ML-r2SCAN predicts that ThCa2Li4As4 (Immm, #71) has a formation energy per atom of -1.19 eV per atom.
ML-r2SCAN gives rubidium monofluorophosphate (Rb2PO3F) (Pnma, #62) a static k value of 6.13.
ML-HSE06 predicts that Pb6In3HfS12 (Pmma, #51) has a predicted Eg of 0.00 eV.
ML-r²SCAN with HSE06 band edges gives the TaTe2/4H-SiC (0001) contact (remark: this method failed a lab check) an n-SBH of 0.59 eV.
ML-r2SCAN predicts that Si/Sn site exchange in Sn3SiO8 (P-43m, #215) (charge: 0) has an antisite pair formation energy (nearby sites) of 1.11 eV.
ML-r2SCAN gives Pd2Ru9Li (P-6m2, #187) an incompressibility of 244 GPa.
ML-r²SCAN with HSE06's shift gives melt-quenched amorphous SiCaOxNy (Si:Ca = 61:39, O:N = 49:51) (remark: a learned potential made the glass; this method failed a lab check) a predicted Tauc bandgap Eg of 4.86 eV.
ML-r²SCAN+rVV10 gives CeH2Rb2O6 (P-3m1, #164) a predicted Eg of 1.68 eV.
ML-DD-RSH-CAM with spin-orbit coupling predicts that AlZnAsSe (Pmn21, #31) has a predicted Eg of 2.70 eV.
ML-r²SCAN+rVV10 predicts that AuSnAl3N6O18F9 (C2/m, #12) has a mh of 17.2 mₑ.
ML-r²SCAN+rVV10 gives a neutral La vacancy defect (VLa) in LaNd2Te (Cmcm, #63) (La-rich) an E_f of 1.84 eV.
ML-r2SCAN gives the (0 1 0) facet of La5MnV (Cmmm, #65) a vacuum work function of 2.77 eV.
ML-r²SCAN+U+rVV10 gives MnPbCs2F6 (P-1, #2) a mh of 5.7 mₑ.
ML-HSE06 predicts that B3H6C3OF2 (C2/c, #15) has a predicted Eg of 6.22 eV.
an ML model of a dielectric-dependent hybrid+SOC gives β-Al1.25In0.25Ga0.5O3/β-Al0.75In0.25GaO3, strained to β-Al1.5In0.25Ga0.25O3 (010) (remark: this method failed a lab check) an electron barrier from β-Al1.25In0.25Ga0.5O3 into β-Al0.75In0.25GaO3 of -0.24 eV.
ML-HSE06 gives the (1 1 0) facet of HfK4Te4 (P42/nmc, #137) (from the bulk band edges) an E_vac − E_VBM of 4.76 eV.
ML-r²SCAN+rVV10 predicts that melt-quenched amorphous Ag26Sn10Te64 (remark: a learned potential made the glass) has a modulus of elasticity in tension of 31.4 GPa.
ML-r²SCAN+rVV10 predicts that the (1 1 -1) facet of LaRb4Sb2 (P21/m, #11) has a γ_surf of 0.22 J m-2.
ML-r2SCAN gives the (1 0 3) facet of CoSiB (I4mm, #107) a γ_surf of 1.32 J m-2.
ML-HSE06+SOC gives In0.375Al0.125Ga0.5As0.375Sb0.625/MgSe0.625Te0.375, strained to GaSb (001) (remark: this method failed a lab check) a hole barrier from In0.375Al0.125Ga0.5As0.375Sb0.625 into MgSe0.625Te0.375 of 1.54 eV.
ML-r²SCAN+rVV10 with HSE06 band edges predicts that an Al3Sc (111) coating on HfO2 (001) (baddeleyite structure) has an n-SBH of 1.34 eV.
ML-r²SCAN+rVV10 gives InYSrBr6 (C2/c, #15) an electron band mass of 1.81 mₑ.
ML-r2SCAN gives the amorphous SiO2/HfO2 interface modified by an oxide layer of 75 at.% In and 25 at.% Po on a cation basis (remark: a learned potential made the glass; this method failed a lab check; the HfO2 is largely crystalline) a threshold-voltage change (ΔVTH) of -0.438 V.
ML-r2SCAN predicts that the AuAl2/BeTe (001) contact has an interface energy of 0.95 J m-2.